ML-HSE06 with spin–orbit coupling gives the ZnSSe (Se content 81.25%)–InAlAs (In content 12.5%) heterointerface grown on GaAs(001) (remark: this method failed a lab check) a hole barrier from the first layer into the second of -0.6 eV.
ML-r²SCAN predicts that SiO2/HfO2 (amorphous, oxide dipole layer with Lu/Pm = 50/50) (remark: a learned potential made the glass; this method failed a lab check; the HfO2 is largely crystalline) has a threshold shift of -0.40 V.
ML-r²SCAN+rVV10 gives MgTl2S4 (I-4) a predicted band gap of 1.3 eV.
ML-r²SCAN predicts that Ga3RhNi2Ti3 (P-62m) has a formation energy of -0.6 eV/atom.
ML-HSE06 with spin–orbit coupling predicts that the AlGaN (Al content 75%)–MgZnO (Mg content 31.25%) heterointerface grown on GaN(10−10) (remark: this method failed a lab check) has a hole barrier from the first layer into the second of -0.2 eV.
ML-r²SCAN+rVV10 predicts that the (11-20) surface of ZnAlAsSe (R3m) has an ionization potential of 5.8 eV.
ML-r²SCAN predicts that W6Mo4VTa3 (Pmmm) has a plasma frequency of 6.3 eV.
ML-r²SCAN with HSE06 band edges predicts that the point defect Sc_Ca in SnPtCa2O6 (P2_1/c) (in the growth regime where the defect forms most readily) (remark: further charges may be stable) has a formation energy with Fermi level in mid gap of 0.9 eV.
ML-r²SCAN gives In2Al2Sr3 (Immm) (remark: without LO-TO splitting) a highest zone-center phonon of 302 cm-1.
ML-GGA-PBEsol predicts that a (110)-oriented NbInBiO6 surface (P4_2nm) has a surface energy of 0.6 J/m2.
ML-r²SCAN predicts that the Si–Zr antisite pair in Zr7SiN8 (Imma) (charge: 0) has an energy to exchange two nearby atoms of 0.8 eV.
ML-r²SCAN gives Pd16RuSi15 (Cm) a predicted band gap of 0.0 eV.
ML-r²SCAN predicts that the (102) surface of SrFe2As2 (I4/mmm) has a work function of 3.7 eV.
ML-r²SCAN gives a (001)-oriented LaLiGe2 surface (Pnma) a work function of 3.4 eV.
ML-r²SCAN with hybrid band edges gives amorphous P2Si2O9 on InAs (remark: a learned potential made the glass; this method failed a lab check) an electron barrier of 5.1 eV.
an ML model of a dielectric-dependent hybrid with spin–orbit coupling gives the β-(In0.25Ga0.75)2O3–β-Al1.5In0.25Ga0.25O3 heterointerface grown on β-Al0.75In0.5Ga0.75O3(−201) (remark: this method failed a lab check) an electron barrier from the first layer into the second of 1.0 eV.
ML-r²SCAN predicts that a (10-12)-oriented Nb2Zr3Si3 surface (P6_3/mcm) has a surface energy of 2.2 J/m2.
ML-r²SCAN+rVV10 with HSE06 band edges predicts that 4H SiC(0001)B covered by antifluorite K2Te(111), lattice match 2 has a valence offset (film less substrate) of -0.9 eV.
ML-r²SCAN+rVV10 with HSE06 band edges predicts that Ru(0001) on a rock salt-structured SrO(001) substrate has an electron barrier of 2.5 eV.
ML-r²SCAN predicts that dilute-limit Si incorporation in Ti (P6_3/mmc) has a heat of solution from its element of -1.4 eV.
ML-r²SCAN predicts that TiCa2O4 (P2_1) has an electronic permittivity by r2SCAN of 3.8.
ML-r²SCAN+rVV10 gives an orthorhombic CaTiO3(010)/tetragonal CaHI(001) junction (remark: this method failed a lab check) a work of separation of 0.4 J/m².
ML-r²SCAN with HSE06 band edges predicts that the point defect V_Cu in GaBe2CuSe4 (I-42m) (in the growth regime where the defect forms most readily) (remark: further charges may be stable) has a formation energy with Fermi level in mid gap of -0.5 eV.
ML-r²SCAN with hybrid band edges gives a La0.8Tb0.2O1.5/InP stack (remark: a learned potential made the glass; this method failed a lab check; 4f levels left out) an electron barrier of 2.5 eV.
ML-r²SCAN predicts that Al4Ta11 (P2/m) has a shear modulus of 87 GPa.
ML-r²SCAN predicts that OsO2 in contact with β-Ga2O3(001) has an interface energy of 1.3 J/m².
ML-r²SCAN+rVV10 gives Ir(111) on a Zr-terminated 211 MAX-structured Zr2SnC(0001) substrate (remark: this method failed a lab check) a work of separation of 5.8 J/m².
ML-r²SCAN gives V in contact with c-BN(001) an interface energy of 2.3 J/m².
ML-r²SCAN+U gives KPuO5C (P6_3/mmc) a predicted band gap of 2.5 eV.
an ML model of the study of adsorption in HSE06+D4 (starting from r²SCAN's structures) predicts that a (001)-oriented Nb4RbO6 surface (P4/mmm) has an adsorption energy of Cl by HSE06+D4 of -1.7 eV.
ML-r²SCAN+rVV10 predicts that amorphous SiAlLaON (26.7 at.% Si, 7.5 at.% Al, 7.5 at.% La, 23.3 at.% O and 35 at.% N) (remark: a learned potential made the glass) has a Young's modulus of 148 GPa.
ML-r²SCAN predicts that NaMgLaF6 (P-6) has an electron effective mass of 27 m_e.